Task: estimate the ML-r2SCAN result for CaAg$_{6}$Ge$_{2}$ (space group P$\bar{3}$m1).
Answer: interband ε2 (5 eV) 4.85

Task: estimate the ML-r²SCAN+rVV10 result for Al$_{2}$Cd$_{3}$GaAgS$_{8}$ (space group I$\bar{4}$2m).
Answer: formation energy with spin-orbit coupling -0.91 eV/atom

Task: estimate the ML-r²SCAN+rVV10 shifted to the HSE06 gap result for AlGeTe (space group P3m1).
Answer: refractive index at 589 nm (across c) 3.57

Task: estimate the ML-r2SCAN result for La$_{2}$FeAu$_{3}$Ni$_{4}$ (space group P$\bar{4}$m2).
Answer: interband ε2 (0.75 eV) 53

Q: What does ML-r²SCAN+rVV10 give for Sr$_{6}$ZnPt (space group Amm2)?
A: The longitudinal sound speed is 2.67 km/s.

Task: estimate the ML-r²SCAN with spin–orbit coupling result for Na3LiS4 (space group P-6m2).
Answer: r2SCAN gap with the coupling 1.23 eV

Task: estimate the ML-r²SCAN+rVV10 shifted to the HSE06 gap result for K₂PbGeSb₂ (space group P3m1, No. 156).
Answer: refractive index at 589 nm (across c) 4.47

Q: What does ML-r2SCAN give for V$_{4}$Ni$_{2}$N (space group Fd$\bar{3}$m)?
A: The longitudinal sound speed is 7.59 km/s.

Q: What does ML-r2SCAN give for LaGa2BiO6 (space group Pnma)?
A: The birefringence is 0.058.

Task: estimate the ML-HSE06 result for the (010) surface of TmWN3 (space group C2/c) (from the bulk band edges) (remark: 4f levels left out).
Answer: electron affinity 3.32 eV

Task: estimate the ML-r²SCAN+rVV10 shifted to the HSE06 gap result for Nb3SI4Br3 (space group P3m1).
Answer: onset of direct absorption at 1 per μm 1.49 eV

Q: What does ML-r2SCAN give for Ge$_{3}$WN$_{6}$ (space group C2/c)?
A: The density is 6.10 g/cm³.